Machine-learning estimates, not calculations

We ran ML-estimated r2SCAN+rVV10 on In(101)/Bi(0001) and found that its work of separation is 0.6 J/m².